Predictions of a model fitted to DFT for real and hypothetical materials.

## Sr₂Ca₃Te₄ [P2₁/c]
ML-r2SCAN+rVV10 results
hole mass: 2.95 m_e